NbB/O-terminated diamond(111) metal-semiconductor junction / ML-r2SCAN with HSE06 band edges (remark: this method failed a lab check) / n-type barrier height 3.35 eV
hexagonal Y3Ti7In3W3N9 [P-6m2, No. 187] / ML-r²SCAN / intraband plasma frequency 2.60 eV
a-SiO2/a-HfO2 interface with Y–Dy oxide interlayer (cation ratio 75:25) / ML-r²SCAN (remark: a learned potential made the glass; this method failed a lab check; the HfO2 is largely crystalline) / threshold voltage shift ΔV_th -0.390 V
BaSn2O5 [R-3m] / ML-r²SCAN / high-frequency dielectric constant ε_∞ (r2SCAN) 3.80
rhombohedral Li7PuO6 [R3, No. 146] / ML-r²SCAN / r2SCAN-BTE orientationally averaged lattice thermal conductivity at room temperature in the isotopically pure limit 3.5 W m-1 K-1
rhombohedral MgPSe3(0001) contacted by cubic PtAl(111) / ML-r2SCAN+rVV10 with HSE06 band edges (remark: this method failed a lab check) / n-type barrier height 1.31 eV
amorphous silicon yttrium magnesium oxide (Y/(Si+Y+Mg) = 0.12, Mg/(Si+Y+Mg) = 0.1) / ML-r²SCAN (remark: a learned potential made the glass) / estimated bandgap energy with band tails included 4.71 eV
triclinic MnMoO3(SeO3)·H2O [P-1, No. 2] / ML-r2SCAN+U (remark: without LO-TO splitting) / maximum zone-center phonon frequency (no LO-TO splitting) 3503 cm^-1
D03 LaMg3(100)/SiC(111)A [F-43m] junction, fit 4 / ML-r2SCAN+rVV10 (remark: this method failed a lab check) / work of separation W_sep 3.62 J/m²
monoclinic Ba3Ca4Mg6In [Cm, No. 8] / ML-r²SCAN / electron-phonon resistivity at 300 K 74 uOhm cm
tetragonal La3Al7 [P-4m2, No. 115], (1 1 3) slab / ML-r²SCAN / γ_surf 1.08 J/m²
trigonal TbYF6 [P321, No. 150] / ML-HSE (remark: 4f levels left out) / estimated energy band gap 10.04 eV
orthorhombic SrAlO(BO3) [Pccn, No. 56], (0 1 0) slab, from the bulk band edges / ML-r²SCAN / IP 6.08 eV
orthorhombic Ti4MoNi3 [Cmmm, No. 65] / ML-r²SCAN / intraband plasma frequency 3.29 eV
Fm-3m Au(111) on I-42d CuGaS2(110) / ML-r2SCAN+rVV10 with HSE06 band edges (remark: this method failed a lab check) / n-type barrier height 1.25 eV
Cu2Au4Al [I4/mmm] / ML-r²SCAN / bulk modulus B 143 GPa
trigonal Li4CoFeS4 [P3m1, No. 156], Y(Fe) defect, in the growth that favours it most / ML-r2SCAN+rVV10 with HSE06 band edges (remark: further charges may be stable) / formation energy for E_F in the middle of the band gap 1.77 eV
monoclinic Tl2PbTiS4 [C2/c, No. 15], (2 0 -1) slab / ML-r²SCAN / γ_surf 0.18 J/m²
tetragonal Y2CuO4 [I4/mmm, No. 139] / ML-r²SCAN / intraband plasma frequency 2.71 eV
GeSiSbSeS glass (atomic ratio Ge:Si:Sb:Se:S = 20:5:6:19:50) / an ML model of a learned potential / density (d) 2.92 g/cm³
monoclinic Ca2Fe2Co3 [C2/m, No. 12] / ML-r²SCAN / bulk modulus B 74 GPa
tetragonal ScCu2 [I4/mmm, No. 139] / ML-r²SCAN / estimated energy band gap 0.00 eV
Ti6GaN [R-3], neutral N vacancy, N-rich / ML-r²SCAN / energy of formation 4.66 eV
hexagonal LaSi2 [P6_222, No. 180] / ML-HSE / E_form -0.61 eV per atom
orthorhombic Zn5Al2Si [Pbam, No. 55] / ML-r²SCAN / bulk modulus B 87 GPa
film of Ta3Cu on ZrO2 / ML-r²SCAN (remark: a learned potential made the glass) / unrelaxed interfacial separation energy per unit area 3.17 J/m²
Zn37Sn8.7O54.3 glass / ML-r2SCAN+rVV10 (remark: a learned potential made the glass) / mass per unit volume 5.89 g/cm³
monoclinic BaSi7N10 [Pc, No. 7], K(Ba) defect / ML-r2SCAN with HSE06 band edges (remark: further charges may be stable) / ε(-/0) − E_v 1.10 eV
Y2GeO5 [C2/c] / ML-r²SCAN / ε_∞ 3.41
monoclinic GeS2 [P2_1/c, No. 14], (0 1 0) slab, from the bulk band edges / ML-HSE / IP 7.24 eV
Cs2NiP2 [Cmcm] / ML-r²SCAN / ε_∞ 6.90
orthorhombic CoIn3 [Cmcm, No. 63] / ML-r²SCAN / shear modulus 35.1 GPa